Output of a DFT surrogate for materials that may not exist:

[ML-r2SCAN] magnesium dititanate in Cmcm, no. 63: rate of change of the band gap with pressure = 4 meV/GPa
[ML-r2SCAN+rVV10] ScSbSe3 in P21/m: transverse speed of sound = 1.87 km/s